- InSbO3 in Pnma, pair of In_Sb and Sb_In antisite defects, charge: 0: ML-r2SCAN meta-GGA defect formation energy E_form of a closely spaced antisite pair 1.73 eV
- single-layer BiOCl supported on Fe(110): ML-r2SCAN+rVV10 with HSE06 band edges (remark: this method failed a lab check) electron injection barrier -0.40 eV
- MgCN2 in P6_3/mmc, P at the N position, Δμ at the growth limit of lowest defect ΔHf: ML-r2SCAN with HSE06 band edges (remark: further charges may be stable) defect formation energy E^f for a mid-gap Fermi level 4.34 eV
- Al0.1875Ga0.8125Sb/GaAs0.1875P0.8125 interface (substrate: InAs(001)): ML-HSE06+SOC (remark: this method failed a lab check) CBO (GaAs0.1875P0.8125 relative to Al0.1875Ga0.8125Sb) -0.70 eV
- Ga3AlScSr3N7 in Cm: ML-r2SCAN meta-GGA high-frequency relative permittivity 5.55
- ScPdMg in Imma, (103) surface: ML-r2SCAN meta-GGA E_vac − EF 3.55 eV
- hexagonal MoTe2(0001) with a β-BaO2H2(10-1) overlayer: ML-r2SCAN+rVV10 with HSE06 band edges VBO (BaO2H2 relative to MoTe2) -1.38 eV
- Cu2AgAsS4 in I-4, (100) surface: ML-r2SCAN+rVV10 ionization potential (IP) 5.36 eV
- Sn2PtPdZr2 in Pm: ML-r2SCAN meta-GGA (remark: without LO-TO splitting) highest phonon wavenumber at q = 0 (without LO–TO splitting) 208 1/cm
- GeV2O6 in C2/c, neutral O vacancy, O-rich: ML-r2SCAN+U energy of formation 3.24 eV
- In0.1875Al0.625Ga0.1875As/In0.0625Ga0.9375As interface (substrate: GaAs(001)): ML-HSE06+SOC (remark: this method failed a lab check) VBO (In0.1875Al0.625Ga0.1875As relative to In0.0625Ga0.9375As) -0.31 eV
- single-layer InSe supported on Pt(110): ML-r2SCAN+rVV10 energy per unit area to separate the interface into unrelaxed slabs 1.31 J m-2
- Ti2Pt2InSb in I-42d: ML-r2SCAN meta-GGA effective hole mass 1.45 mₑ
- In23Pt28 in Cm, neutral In vacancy, In-rich: ML-r2SCAN+rVV10 energy of formation 1.71 eV
- Cu2Be3BaO6 in P2_1/m: ML-r2SCAN meta-GGA K0 130 GPa
- Ag3Mg2Sc in P4/mmm: ML-r2SCAN meta-GGA free-carrier plasma frequency 5.99 eV
- InGaP2(110) covered by LaRh3: ML-r2SCAN with HSE06 band edges (remark: this method failed a lab check) electron injection barrier 0.86 eV
- RhMgSi in Pnma, neutral vacant Si site, Si-rich conditions: ML-r2SCAN meta-GGA energy of formation 2.31 eV
- Nb6SrO16 in Amm2: ML-r2SCAN meta-GGA enthalpy of formation -2.97 eV atom⁻¹
- hexagonal SrAg5(10-10) on cubic PbS(100): ML-r2SCAN+rVV10 with HSE06 band edges (remark: this method failed a lab check) electron injection barrier -0.30 eV
- AlSb(001) covered by YAu: ML-r2SCAN meta-GGA interfacial energy per unit area (γ_int) -0.02 J m-2
- amorphous Ta17.6Si10.6Hf2.1O69.6: ML-r2SCAN+rVV10 (remark: a learned potential made the glass) gravimetric density 5.76 g/cm^3
- ZnTe(110) covered by Y5Sn3: ML-r2SCAN with HSE06 band edges (remark: this method failed a lab check) electron injection barrier 0.68 eV
- LaSiN in Cmcm: ML-r2SCAN meta-GGA predicted E_gap 0.00 eV
- Ga3Rh2Ba2 in C2/m: ML-r2SCAN meta-GGA K0 63 GPa
- Ge(111) covered by TiH2: ML-r2SCAN meta-GGA interfacial energy per unit area (γ_int) 0.94 J m-2
- CsSbSe2 in P2_1/c: ML-r2SCAN+rVV10 isotropic average of the lattice thermal conductivity tensor at 300 K without isotopic disorder (phonon Boltzmann equation, r2SCAN meta-GGA) 0.48 W/m·K
- AlAs/Si0.375Ge0.625 interface (substrate: AlP(001)): ML-HSE06+SOC (remark: this method failed a lab check) CBO (Si0.375Ge0.625 relative to AlAs) 0.20 eV
- MoMg2O3 in C2/m: ML-r2SCAN meta-GGA K0 176 GPa
- AgPd3La2Sb4 in P3m1, Pd(i) migration, path: the easiest: ML-r2SCAN on a learned potential's paths diffusion energy barrier 0.52 eV
- Mg2VO3(PO4) in Cm: ML-r2SCAN meta-GGA (remark: without LO-TO splitting) highest phonon wavenumber at q = 0 (without LO–TO splitting) 1107 1/cm
- NbCu2KSe4 in Ama2, (010) surface: ML-r2SCAN+rVV10 surface formation energy 0.24 J m-2